crystal & space group & case & method & remark & result \\
\hline
cesium silver titanium selenide (Cs$_2$Ag$_2$TiSe$_4$) & C222, #21 & - & ML-r2SCAN+rVV10 & - & mean electron effective mass 1.2 electron masses \\
a-Ga$_{0.7}$In$_{0.3}$Te$_{1.09}$N$_{0.27}$ on GaN & - & - & ML-r2SCAN with hybrid band edges & a learned potential made the glass; this method failed a lab check & electron barrier 0.7 eV \\
strontium lanthanum arsenide (Sr$_3$LaAs$_3$) & P2$_1$3, #198 & - & ML-DFT (r2SCAN) & - & formation energy -1.5 eV per atom \\
KF4Te4S4 & R3 & - & ML-r2SCAN+rVV10 & - & hole mass 1.8 m_e \\
Na$_2$LiUCuSe$_4$ & P2/m, #10 & - & ML-DFT (r2SCAN) & without LO-TO splitting & highest zone-center phonon frequency 282 cm⁻¹ \\
R-3m Sb(0001) on I-42d CuAlS2(101) & - & - & ML-r2SCAN+rVV10 with HSE06 band edges & this method failed a lab check & electron barrier 1.7 eV \\
Ti$_4$Cu$_5$AgTe$_2$Se$_{10}$ & C2, #5 & - & ML-r2SCAN+rVV10 & without LO-TO splitting & highest zone-center phonon frequency 330 cm⁻¹ \\
P$\bar{4}$m2 AlInP$_2$(100) [zincblende (110)]/Imma Zn$_2$SnO$_4$(001) [spinel (100)] & - & - & ML-r2SCAN+rVV10 & this method failed a lab check & work of separation 1.7 J/m² \\
Ta(AsO$_3$)(TeO$_3$) & P2$_1$, #4 & - & ML-hybrid DFT (HSE06) & - & electronic permittivity 3.8 \\
Im$\bar{3}$m Ta(110)/Pm$\bar{3}$m YPt$_3$(100) & - & - & ML-r2SCAN+rVV10 & this method failed a lab check & work of separation 5.7 J/m² \\
Ge (germanium) & I4$_1$/amd, #141 & isolated La impurity & ML-DFT (r2SCAN) & - & heat of solution from its element -0.2 eV \\
K$_2$Rb$_5$BeCd$_{12}$P$_{11}$ & Pc, #7 & - & ML-r2SCAN+rVV10 & - & formation energy -0.4 eV per atom \\